GeTeSe glass (atomic ratio Ge:Te:Se = 46:37:17) was studied in ML-r2SCAN+rVV10 (remark: a learned potential made the glass), where its formation energy per atom equals 0.0 eV per atom.
amorphous W47La35Hf18 oxide was studied in ML-r2SCAN+rVV10 (remark: a learned potential made the glass), where its formation energy per atom equals -3.0 eV per atom.